Estimates, from a fitted model

compound | ML-estimated phonon thermal conductivity [W/(m K)]
OCoIn: 8.2
VSiO3: 14.9
Fe5B2.9P0.1: 15.7
barium aluminum antimonide Ba5Al2Sb6: 0.79
Nb3AsPt3: 2.84
barium beryllium antimonide BaBe2Sb2: 4.69
MgCoSn intermetallic: 3.84
P63/mmc Eu2MgSb2: 0.91
Pd2SbSe: 1.15
K2SiSe3: 0.67
lithium manganese beryllium arsenide Li2MnBeAs2: 3.85
YSnPt: 3.47
zirconium iron cobalt antimonide Zr5Fe0.96Co0.04Sb3: 4.80
Ca2Ag2.9Au0.1Zn intermetallic: 1.38
silver mercury tin telluride Ag2HgSnTe4 (I-42m): 0.52
NiAs0.04Sb0.96S: 3.57
barium zinc tin selenide Ba5Zn2SnSe8: 0.64
gadolinium magnesium telluride Gd6MgTe2: 1.87